Output of a DFT surrogate (not calculations)

| Crystal | Symmetry | Theory | Resistivity at 300 K [μΩ cm] |
|---|---|---|---|
| Fe5Ni4 | I4/mmm, No. 139 | ML-PBEsol | 3.47 |
| SrPdAl3 | I4mm, No. 107 | ML-PBEsol | 13.7 |
| La7Y3B4Rh5 | Fmmm, No. 69 | ML-r²SCAN | 196 |
| Sc5NbZn2N7 | C2/m, No. 12 | ML-r²SCAN | 50 |
| tin ditelluride | Pma2, No. 28 | ML-PBEsol + SOC | 79 |
| Tb2PdNi6Cu8Si | Cmmm | ML-r²SCAN | 12.5 |
| Ba2IrPtN | P63mc, No. 186 | ML-r²SCAN | 16.3 |
| Mg3Sr | Fm-3m, No. 225 | ML-r²SCAN | 15.1 |
| Ca2Ag6Al3 | R-3c | ML-r²SCAN | 34.8 |
| TiRuMo2 | Fm-3m, No. 225 | ML-r²SCAN | 14.4 |
| Hf3Be2C4 | R-3m | ML-r²SCAN | 15.3 |
| Ti6N5 | C2/m, No. 12 | ML-r²SCAN | 40.4 |